Estimated by a model fitted to DFT

According to ML-r2SCAN+rVV10, RuP₂(101) on top of orthorhombic CsPbBr₃(010) has an ideal work of separation of 0.61 J m-2.
At the ML-r2SCAN+rVV10 level, MoP₂(010) on top of NaErS₂(10-14) (remark: this method failed a lab check: work of separation) shows an ideal work of separation of 0.48 J m-2.
At the ML-r2SCAN+rVV10 level, CuAu₃(110) on top of FeP₂(001) (remark: this method failed a lab check: work of separation) shows an ideal work of separation of 2.36 J m-2.
At the ML-r2SCAN+rVV10 level, ZrRu(100) on top of Pd(110) shows an ideal work of separation of 5.03 J m-2.
According to ML-r2SCAN+rVV10, Pd₃Sn(100) on top of YbIn(100) has an ideal work of separation of 3.46 J m-2.
According to ML-r2SCAN+rVV10, Os(10-10) on top of RbDyO₂(10-11) (remark: this method failed a lab check: work of separation) has an ideal work of separation of 1.28 J m-2.
According to ML-r2SCAN+rVV10, ZrW₂(110) on top of Cr(110) has an ideal work of separation of 4.61 J m-2.
At the ML-r2SCAN+rVV10 level, Ti₂GaC(0001) on top of HoTl(111) shows an ideal work of separation of 3.02 J m-2.
At the ML-r2SCAN+rVV10 level, HfIr₃(111) on top of CaZn₂As₂(0001) (remark: this method failed a lab check: work of separation) shows an ideal work of separation of 2.29 J m-2.
According to ML-r2SCAN+rVV10, Cu₂O(111) on top of AlN(0001)B has an ideal work of separation of 3.9 J m-2.
According to ML-r2SCAN+rVV10, F-43m AlP(110) on F-43m GaN(110) has an ideal work of separation of 2.03 J m-2.
According to ML-r2SCAN+rVV10, CaPtO₃(010) on top of InSbS₃(001) has an ideal work of separation of 1.07 J m-2.